Neural-network predictions for materials that may not exist (not first-principles results):

formula	symmetry	method	G-modulus [GPa]
Sr7Ca8As9Au3	P-43m, cubic	ML-r²SCAN+rVV10	28